Surrogate-model predictions for possibly hypothetical materials (not simulated directly)

glassy aluminum boron phosphorus oxide (Al0.85B0.13P0.02O1.52)
functional: ML-r²SCAN+rVV10
remark: a learned potential made the glass
Young's modulus of elasticity: 147 GPa

glassy Se-P-Ge-In (24 at.% P, 17 at.% Ge and 14 at.% In, balance Se)
functional: ML-r²SCAN+rVV10
remark: a learned potential made the glass
Young's modulus of elasticity: 31.9 GPa

amorphous Sb37S43Se20
functional: ML-r²SCAN+rVV10
remark: a learned potential made the glass
Young's modulus of elasticity: 20.1 GPa

amorphous Si63Ni24Y13 oxynitride with 35% N
functional: ML-r²SCAN+rVV10
remark: a learned potential made the glass
Young's modulus of elasticity: 121 GPa

melt-quenched amorphous Co-Zr-P (18 at.% Zr and 5 at.% P, balance Co)
functional: ML-r²SCAN
remark: a learned potential made the glass; the modulus is about 15% above a fully relaxed glass's
Young's modulus of elasticity: 140 GPa

amorphous Si41Y27Zr23B9 oxide
functional: ML-r²SCAN+rVV10
remark: a learned potential made the glass
Young's modulus of elasticity: 91 GPa

glassy Te-Sb-P-S (8 at.% Sb, 4 at.% P and 2 at.% S, balance Te)
functional: ML-r²SCAN+rVV10
remark: a learned potential made the glass
Young's modulus of elasticity: 19.6 GPa

glassy NbSiON (20.2 at.% Nb, 11.8 at.% Si, 55.8 at.% O and 12.2 at.% N)
functional: ML-r²SCAN+rVV10
remark: a learned potential made the glass
Young's modulus of elasticity: 86 GPa

glassy Si-Se-S (26 at.% Se and 20 at.% S, balance Si)
functional: ML-r²SCAN+rVV10
remark: a learned potential made the glass
Young's modulus of elasticity: 36.9 GPa

glassy Se-Hf (12 at.% Hf, balance Se)
functional: ML-r²SCAN+rVV10
remark: a learned potential made the glass
Young's modulus of elasticity: 16.4 GPa

glassy Te-Ni-Ag-Se (6 at.% Ni, 4 at.% Ag and 3 at.% Se, balance Te)
functional: ML-r²SCAN+rVV10
remark: a learned potential made the glass
Young's modulus of elasticity: 22.4 GPa

glassy hafnium magnesium gallium oxide (Mg/(Hf+Mg+Ga) = 0.31, Ga/(Hf+Mg+Ga) = 0.03)
functional: ML-r²SCAN+rVV10
remark: a learned potential made the glass
Young's modulus of elasticity: 144 GPa

amorphous Ta56Ga22Sb22 oxide
functional: ML-r²SCAN+rVV10
remark: a learned potential made the glass
Young's modulus of elasticity: 91 GPa

glassy lithium silicon boron oxide (Si/(Li+Si+B) = 0.39, B/(Li+Si+B) = 0.14)
functional: ML-r²SCAN+rVV10
remark: a learned potential made the glass
Young's modulus of elasticity: 64 GPa

glassy indium zinc germanium aluminum oxide (Zn/(In+Zn+Ge+Al) = 0.14, Ge/(In+Zn+Ge+Al) = 0.1, Al/(In+Zn+Ge+Al) = 0.08)
functional: ML-r²SCAN+rVV10
remark: a learned potential made the glass
Young's modulus of elasticity: 105 GPa

glassy tin lanthanum oxide (Sn0.87La0.13O1.935)
functional: ML-r²SCAN+rVV10
remark: a learned potential made the glass
Young's modulus of elasticity: 118 GPa